# Approximate values from a learned model for materials that may not exist (not simulated directly)

Calculations on Ta5Ag in Cmmm, No. 65 with ML-r²SCAN yield a root-mean-square Fermi velocity of 4.1 ×10⁵ m/s.
With ML-r²SCAN, we obtain for KTa3Si6N12 in P-62m, No. 189 an imaginary part of the interband dielectric function at 1.5 eV of 0.44.
Calculations on Y2Ir2Zn in C2/c, No. 15 with ML-r²SCAN yield a spectral reflectance R(λ) at 450 nm of 49 %.
With ML-r²SCAN, we obtain for beta-sodium metaaluminate a phonon contribution to the Helmholtz free energy (T = 100 K) of 76 meV atom⁻¹.
Calculations on Li4Pt3Zn2 in Cccm, No. 66 with ML-r2SCAN+rVV10 yield a DOS at the Fermi level of 0.24 per eV per atom.
Calculations on Ru2ZrSi in Fm-3m with ML-r²SCAN yield a VB1–VB2 splitting of 0.00 eV.
Calculations on La2InCu3H2O4 in P4mm, No. 99 with ML-r2SCAN+U yield a VB1–VB2 splitting of 0.04 eV.
With ML-HSE, we obtain for YSiBO5 in P31, No. 144 an electronic dipole polarizability of 8 Å³ per formula unit.
With ML-r2SCAN+U, we obtain for Ca2MnTiO6 in P-1, No. 2 a C11 of 337 GPa.
Calculations on Sc3Ga4Mg2 in P-62m, No. 189 with ML-r²SCAN yield a Poisson's ratio σ of 0.22.
With ML-r²SCAN, we obtain for VPd4Al5 in P4/mmm, No. 123 a product of resistivity and electron mean free path along the least favourable axis of 26 ×10⁻¹⁶ Ω m².
With ML-r²SCAN, we obtain for scheelite LiEuF4 a ⟨ω_ph⟩ of 277 cm⁻¹.
Calculations on MnIn2Hg2S6 in C2/m, No. 12 with ML-r²SCAN yield a phonon contribution to the Helmholtz free energy (T = 1000 K) of -427 meV atom⁻¹.
With ML-r²SCAN, we obtain for MnCr4Ga2Ni18 in P1 a C11 of 313 GPa.
Calculations on Ba2Mg3La in P63/mmc, No. 194 with ML-r²SCAN yield a modulus of elasticity of 31 GPa.
Calculations on MoSeO in P-3m1, No. 164 with ML-r2SCAN+rVV10 yield an electron effective mass in the ab plane of 0.6 m0.